Approximate values: calculated results with some random noise added.

If you need the Schottky barrier to the conduction band for RhSi on top of Si(001), with Ge segregation (remark: this method failed its lab check), approximate r2SCAN with HSE06 band edges gives 0.47 eV.
Approximate HSE puts the electron barrier from Ge into GaAs for the GaAs/Ge(110) heterointerface at 0.1 eV.
Turning to Ge on C's site next to S on C's site in C (Fd-3m), the approximate HSE association energy for (Ge_C-S_C)[+1] from Ge_C[0] + S_C[+1] (positive = bound) amounts to about -0.87 eV.
In approximate r2SCAN+rVV10 with HSE06 band edges, the hole barrier from GaS into BN associated with 1L-BN/1L-GaS (remark: this method failed a lab check: barrier for holes) is about -0.12 eV.
The value we adopt for the approximate HSE hole barrier from Al0.25Ga0.75As into GaAs of the interface of Al0.25Ga0.75As on GaAs(001) is about 0.04 eV.
The association energy for (C_Si-Ge_Si)[+1] from C_Si[+1] + Ge_Si[0] (positive = bound) that approximate r²SCAN assigns to C on Si's site next to Ge on Si's site in alpha-quartz SiO2 (P3221) is about 0.02 eV.
Note that the approximate r2SCAN (VASP, on a learned potential's structure, cutoff ev: 450, mesh ang: 32) GB segregation energy E_seg per defect for a Σ9(221) boundary in copper with oxygen segregated to interstitial site 1 is -1.18 eV.
The approximate HSE association energy for EF at the CBM (positive = bound) for Nb on Hf's site next to interstitial N in monoclinic HfO2 (P21/c) (remark: Nb_Hf–N_i can rearrange into a lower defect; N_i(-3) can rearrange into a lower defect; the host may rearrange around N_i(-3); N_i can rearrange into a lower defect) is -0.58 eV.
Method: approximate r2SCAN+rVV10 with HSE06 band edges; property: hole barrier from CdI2 into In2Se3-tet; structure: 1L-In2Se3-tet/1L-CdI2 (remark: this method failed a lab check: barrier for holes); value: -0.7 eV.
What does approximate HSE06 + spin-orbit coupling give for the ΔSBH for electrons of the P-doped a-Ti0.50(Si,Ge)0.50/Si0.5Ge0.5 contact (sample 2, dopant on Ge site 4 in plane 3, next to 4 Si)? -0.17 eV.
Note that the approximate r²SCAN energy barrier for three-dimensional migration for silicon hopping between interstitial positions in cubic gallium antimonide (F-43m, zinc-blende, q=0) is 0.3 eV.
Our approximate r²SCAN estimate of the segregation free energy at grain boundaries (ΔF_seg) for W alloyed with As (T = 550 K) is about -1.8 eV.
[approximate r2SCAN+rVV10 with HSE06 band edges] The hole barrier from PtSTe into MoSeS for 1L-MoSeS/1L-PtSTe (remark: this method failed a lab check: barrier for holes) is about 1.16 eV.
If approximate HSE is used for a vacancy of Se next to a vacancy of W in 2H-WSe2 (P63/mmc), the resulting association energy for neutral pair from neutral constituents (positive = bound) is about 2.23 eV.
The value we adopt for the approximate r2SCAN+rVV10 with HSE06 band edges hole barrier from PdSe2 into MoSeS of 1L-MoSeS/1L-PdSe2 (remark: this method failed a lab check: barrier for holes) is about 0.8 eV.
